ML estimates for known or invented materials:

According to ML-r2SCAN, CaScFe4 [F-43m] has a calculated density of 5.37 g/cc.